Estimated by a model fitted to DFT

Formula, Space group, System, Theory, Remark, Result
wurtzite GaN, P63mc, S at a N site beside Mn substituting for Ga, estimated HSE06, shallow levels aren't counted, +1/0 level relative to the VBM 1.22 eV
tetragonal SrTiO3, -, 1NN complex of one C atom in place of a host O atom with the Fe_i defect, surrogate HSE06, -, binding energy for all-neutral constituents 1.14 eV
4H-SiC, P63mc, Be on Si's site next to interstitial Fe, surrogate HSE06, shallow levels aren't counted, thermodynamic charge transition level (0/-1) from the valence band 1.65 eV
TiC, Fm-3m, "Pt on Ti moving with a neighbouring V_Ti, rock-salt", ML-estimated r2SCAN, -, migration energy 5.06 eV
InP, F-43m, "substitutional I on the P sublattice diffusing with a P vacancy carrying total charge +3, zinc-blende", ML-predicted r2SCAN, -, kinetic barrier to long-range diffusion 2.44 eV
rutile GeO2, P42/mnm, complex of an As atom occupying a Ge site and Ga substituting for Ge, ML-predicted HSE06, -, binding energy of the complex formed via As_Ge(+1) + Ga_Ge(-1) → As_Ge–Ga_Ge(0) 0.46 eV
silicon-I, -, pair made of aluminum on a lattice site and an interstitial vanadium atom, surrogate hybrid DFT (HSE06), shallow levels aren't counted, (+/2+) thermodynamic transition level above the valence band edge 0.02 eV
beta-Ga2O3, C2/m, Cd replacing a Ga atom paired with interstitial H, ML-estimated HSE06, shallow levels aren't counted, E_C − ε(+1/0) 3.61 eV
m-ZrO2, -, Y_Zr-Cl_i pair, ML-HSE06, -, binding energy in the neutral charge state 2.48 eV
ZnTe, F-43m, Y_Zn-Cl_i complex, estimated HSE06, -, defect-pair binding energy for Y_Zn(+1) + Cl_i(+1) → Y_Zn–Cl_i(+2) 0.06 eV
sapphire (Al2O3), -, "sulfur on the oxygen site next to an extra, interstitial chlorine atom", ML-HSE06, shallow levels aren't counted, "0/-1 level, VBM-referenced 4.6 eV"
2H-WSe2, P63/mmc, "P on Se's site next to interstitial vanadium (V, which isn't a vacancy)", ML-estimated HSE06, shallow levels aren't counted, transition level above valence band (+1/0) 1.23 eV
diamond-cubic Ge, Fd-3m, S on Ge's site next to interstitial Cr, ML-predicted HSE06, -, E_B (neutral) 1.39 eV
cuprite Cu2O, -, single O vacancy immediately neighbouring substitutional C on the O site, ML-HSE06, -, fixed-charge binding energy for C_O(0) + v_O(0) → C_O–v_O(0) 0.28 eV
La2O3, -, "diffusing Re interstitials [+2], hexagonal", ML-predicted r2SCAN, -, migration barrier 1.68 eV
zinc-blende GaAs, -, nearest-neighbor pair of an As_i interstitial and F on the As site, ML-estimated HSE06, shallow levels aren't counted, 0/-1 level below the conduction band minimum 0.4 eV
monoclinic HfO2, P21/c, Cu in place of one Hf atom next to Mo on the Hf site, ML-HSE06, shallow levels aren't counted, -3/-4 charge-state transition energy above the VBM 5.21 eV
bixbyite In2O3, Ia-3, S_O-W_In pair, estimated HSE06, shallow levels aren't counted, +7/+5 level relative to the VBM 0.06 eV
BN, F-43m, nearest-neighbor pair of substitutional C on the N sublattice and an As atom occupying a N site, ML-predicted HSE06, -, pair binding energy for a Fermi level at mid-gap -0.15 eV
α-quartz SiO2, -, Zn substituting for Si next to a vacancy on the Si site, ML-estimated HSE06, shallow levels aren't counted, "-1/-2 level, VBM-referenced 3.35 eV"
Si2N2O, Cmc21, Ca_Si-Mg_Si pair, surrogate HSE06, -, energy released by the reaction Ca_Si(-1) + Mg_Si(-2) → Ca_Si–Mg_Si(-3) -0.65 eV
wurtzite ZnO, -, indium on the zinc site next to a N_i interstitial, estimated HSE06, -, binding energy associated with In_Zn(+1) + N_i(-1) → In_Zn–N_i(0) 0.79 eV
Y2O3, Ia-3, "Cl hopping via vacancies, bixbyite, on O's site, paired with a vacancy of O, charge +1", ML-r2SCAN, -, energy barrier for diffusion (excluding formation) 2.83 eV
fluorite CaF2, -, S_i with charge 0, estimated r2SCAN, -, migration energy 0.67 eV
anatase (TiO2), -, Sc_Ti-Zn_Ti complex, ML-predicted HSE06, -, fixed-charge binding energy (q = -3) -0.19 eV
YF3, -, "Hf on interstitial sites [+2], orthorhombic", surrogate r2SCAN, -, activation energy for migration 1.94 eV
"In0.5Ga0.5As, with In and Ga in alternate (001) planes (the real alloy is mostly random)", -, Sc_In-V_Ga complex, estimated HSE06, shallow levels aren't counted, transition level above valence band (-1/-2) 0.33 eV
zinc-blende GaP, F-43m, Ba_Ga-N_P complex, ML-HSE06, -, binding energy (positive if they attract) (Fermi level at the valence band's top) 0.96 eV
diamond, -, B on interstitial sites carrying total charge +3, surrogate HSE06, -, activation energy for migration 1.47 eV
ZnSe, F-43m, "W migration by the interstitial mechanism, zinc-blende, charge 0", surrogate HSE06, -, migration barrier 1.23 eV
cubic Sc2O3, Ia-3, Hf at a Sc site beside a F atom occupying an O site, surrogate HSE06, -, binding energy in the neutral charge state 0.62 eV
Si3N4, P63/m, "Sr migration by the interstitial mechanism, β-phase, charge +2", ML-r2SCAN, -, migration barrier 0.2 eV